# Machine-learning estimates for known or invented materials (not simulated directly)

* 70Ta2O5–30Bi2O3 glass (mol%): ML-r2SCAN+rVV10 (remark: a learned potential made the glass) formation energy -2.65 eV/atom